FeCrO3 [R-3]
functional: ML-r2SCAN+U shifted to the HSE06 gap
refractive index for 589 nm light polarised normal to the c axis: 2.50